About these data: all values are estimated by a machine-learned model of the named method and are neither calculated nor measured. Some random noise has been added.

The ML-predicted DFT-HSE06 functional places the total binding energy (energy released on assembling the neutral cluster from isolated neutral defects) for the SbAsV cluster in Si at about 3.97 eV.
The defect binding energy (pair and separate parts all uncharged, positive means bound) that ML-predicted DFT-HSE06 assigns to the nearest-neighbour pair of an adsorbed titanium atom and the zirconium adatom in ML MoSe2 is 2.43 eV.
With the ML-predicted DFT-r2SCAN functional, the best-site segregation energy (interface minus semiconductor interior) for the In_Si substitutional defect at the boundary between Si(110) and a film of Ti3Cu4 (remark: an idealized interface) works out to about -1.5 eV.
Result for Nb at an interstitial site complexed with Au substituting for Mo in molybdenite (moly disulfide) (P6_3/mmc), ML-predicted DFT-HSE06 level, E_b for neutral pair from neutral constituents (positive means attraction): 5.2 eV.
When an interface holding chromium at 0.62 monolayer coverage between Cu(001) and W2C(111) (remark: this method has passed no lab check, and failed one on pairs that react) is treated with ML-predicted r²SCAN+rVV10, the relaxed adhesion energy (work per area to split the interface, minimized over which surface keeps the impurity) is 4.2 J m⁻².
The ML-predicted DFT-HSE06 number for the pairing energy (> 0 is attractive) for neutral pair from neutral constituents of the Pd_i–Mo_Si pair in 3C-carborundum (F-43m) is 2.5 eV.
Applied to an overlayer of Rh(111) on TiSi(110) with fluorine at a dose of 4.5e14 cm^-2 at the buried interface (remark: this method has passed no lab check, and failed one on pairs that react), ML-predicted r²SCAN+rVV10 gives the work of separation (relaxed separated slabs minus the joined interface, per unit area, with the impurity on its preferred side) as 3.2 J m⁻².
Q: What is the ML-predicted r²SCAN+rVV10 relaxed separation work for a layer of Au(111) on a substrate of B-terminated TiB2(0001) with 1.8 atoms of carbon per square nanometre sandwiched between them (remark: this method has passed no lab check, and failed one on pairs that react)? A: 2.6 J m⁻².
For reference, the ML-predicted r²SCAN+rVV10 relaxed work of adhesion for the Ir(111)/Sr-terminated SrHfO3(010) stack with an amount of magnesium equivalent to 0.67 ML between the layers (remark: this method failed a lab check: a work of adhesion's change between two substrates) is about 0.8 J m⁻².
